Learned estimates of DFT results for possibly hypothetical materials:

[ML-r²SCAN] ZnTc₂Si₂ (space group #127): estimated band-gap energy = 0.00 eV
[ML-r2SCAN+rVV10] Zn₀.₇₃Mg₀.₂₇O glass (remark: a learned potential made the glass): Young's modulus E = 94 GPa